| Crystal | Space group | Functional | Mean sound speed [km/s] |
|---|---|---|---|
| Ca2NiSbO6 | P-1 | ML-r2SCAN+U | 4.10 |